Compound & Symmetry & Method & Elastic constant (C13) [GPa] \\
\hline
AgCaGe$_2$ & #62 & ML-r²SCAN & 40 \\
Y2BiN & R-3m & ML-r2SCAN+rVV10 & 60 \\
Sb2PdPt3 & I4/mmm & ML-r²SCAN & 114 \\
Mn$_3$ScY$_2$ & #123 & ML-r²SCAN & 36 \\